Zn2In2O5 [R3m, rhombohedral] by ML-r2SCAN and r2SCAN+rVV10 -> ε∞ 4.38
film of BiOCl(001) on TlAsS2(001) by ML-r2SCAN+rVV10 with HSE06 band edges -> valence band discontinuity ΔEv (positive if higher in BiOCl) -2.69 eV
ScAl7N8 [Cm], N on Sc's site by ML-HSE06 (remark: further charges may be stable) -> (1+/0) defect level above the top of the valence band 2.38 eV
SiSe2 [Ibam], Cl on Se's site by an ML model of the study of a defect (r2SCAN+rVV10, against HSE06's band edges) (remark: further charges may be stable) -> ΔHf of the defect at EF = E_VBM + Eg/2 in its most favorable growth limit 1.36 eV
amorphous Na–Nb–Lu–O (22.3 at.% Na, 15 at.% Nb, 5.6 at.% Lu and 57.1 at.% O) by ML-r2SCAN+rVV10 (remark: a learned potential made the glass) -> formation energy per atom -2.71 eV atom⁻¹
Y5Pt2Au [I4/mcm] by ML-r²SCAN -> unscreened plasma frequency 2.20 eV
C2H6N2S [P-1, triclinic] by ML-r2SCAN+rVV10 -> predicted band gap Eg 3.76 eV
Sc5Si3 deposited on Si(100), with N segregated at the interface by ML-r2SCAN with HSE06 band edges (remark: this method failed a lab check) -> electron Schottky barrier 0.19 eV
W [Im-3m], dilute Rh solute by ML-r²SCAN -> heat of solution ΔH_sol from the pure element 0.97 eV
InHo7O12 [I212121, orthorhombic], In and Ho on each other's sites, charge: 0 by ML-r²SCAN -> antisite pair formation energy (nearby sites) 0.17 eV
C2O2Cl2 [Pbca, orthorhombic], Cu_Cl by an ML model of the study of a defect (r2SCAN, against HSE06's band edges) (remark: further charges may be stable) -> ΔHf of the defect at EF = E_VBM + Eg/2 in its most favorable growth limit 2.42 eV
amorphous Rh80La20 oxynitride with 35% N by ML-r2SCAN with HSE06's shift (remark: a learned potential made the glass; this method failed a lab check) -> predicted optical band gap Eg from the Tauc plot 2.90 eV